Estimated by a model fitted to DFT

Crystal; Method; Remark; Interfacial work of separation [J m-2]
film of TiSe(10-10) on SrNiF6(11-20); ML-predicted r²SCAN+rVV10; this method failed a lab check: work of separation; 2.55
film of Sn(110) on Pm(0001); ML-predicted r²SCAN+rVV10; -; 2.4
Pb(111) coating on zircon-type ScPO4(100); ML-predicted r²SCAN+rVV10; this method failed a lab check: a work of adhesion's change between two substrates; 0.36
film of NbPd3(001) on hexagonal BN(0001); ML-predicted r²SCAN+rVV10; this method failed a lab check: work of separation; 0.69
film of MgGeP2(101) on CuGaO2(01-12); ML-predicted r²SCAN+rVV10; -; 1.16
film of TmMg(100) on Tm2O2S(0001); ML-predicted r²SCAN+rVV10; this method failed a lab check: work of separation; 2.27
film of Er(0001) on Y2BiO2(103); ML-predicted r²SCAN+rVV10; -; 2.06
Pm-3m SmRh(110) on P63/mmc MoSe2(0001); ML-predicted r²SCAN+rVV10; this method failed a lab check: work of separation; 1.1
Pm-3m Na3OCl(100) on P42/mnm SnO2(100); ML-predicted r²SCAN+rVV10; -; 1.18
Pm-3m Ti3InN(110) on Fm-3m Co2MnGa(100); ML-predicted r²SCAN+rVV10; -; 4.7
Cmcm LaRh(010) on I-42d ZnSnP2(110); ML-predicted r²SCAN+rVV10; this method failed a lab check: work of separation; 1.77
film of HoN(100) on RhF3(10-14); ML-predicted r²SCAN+rVV10; -; 2.78
film of Gd3NbO7(100) on NaO(10-10); ML-predicted r²SCAN+rVV10; -; 1.81
film of TbHg(100) on TaC(100); ML-predicted r²SCAN+rVV10; -; 2.53
film of PaIr3(100) on LaGa2(10-12); ML-predicted r²SCAN+rVV10; -; 3.76
film of YZn(111) on Sb(0001); ML-predicted r²SCAN+rVV10; -; 2.23
film of Ni2In3(0001) on YI3(0001); ML-predicted r²SCAN+rVV10; this method failed a lab check: work of separation; 0.3
film of body-centered cubic W(110) on V(111); ML-predicted r²SCAN+rVV10; -; 5.74
Fdd2 Ag2O3(010) on P21/c TaON(100); ML-predicted r²SCAN+rVV10; -; 1.91
film of Ta(100) on hexagonal GaN(10-10); ML-predicted r²SCAN+rVV10; this method failed a lab check: work of separation; 3.07
film of Li(111) on RuGa2(001); ML-predicted r²SCAN+rVV10; this method failed a lab check: work of separation; 2.13
film of Be(0001) on TaSi2(0001); ML-predicted r²SCAN+rVV10; -; 3.11
film of Pt(110) on ZnO(11-20); ML-predicted r²SCAN+rVV10; this method failed a lab check: work of separation; 1.87
film of TmAu(100) on Fe2B(101); ML-predicted r²SCAN+rVV10; -; 3.38
Zr(0001) coating on Fe2P-type Pd2Si(10−11); ML-predicted r²SCAN+rVV10; this method has passed no lab check, and failed one on pairs that react; 3.79
Pm-3m ThTe(110) on Fm-3m Cu(100); ML-predicted r²SCAN+rVV10; -; 2.21
film of FeSi(100) on RbBr(100); ML-predicted r²SCAN+rVV10; -; 0.42
film of ScGe(111) on ε-GaSe(0001); ML-predicted r²SCAN+rVV10; this method failed a lab check: work of separation; 0.4
film of RhSi(100) on Zr9S2(001); ML-predicted r²SCAN+rVV10; -; 4.06
film of ScAl3(111) on ThRh3(111); ML-predicted r²SCAN+rVV10; -; 4.02
film of CoAl(110) on LaCuOS(102); ML-predicted r²SCAN+rVV10; this method failed a lab check: work of separation; 1.31
film of TiTe2(0001) on ScN(100); ML-predicted r²SCAN+rVV10; this method failed a lab check: work of separation; 0.65